compound & space group & theory & resistivity times mean free path along worst axis [×10⁻¹⁶ Ω m²] \\
\hline
tetragonal Sr₂AuCu₃As₄ & #115 & ML-r2SCAN & 51 \\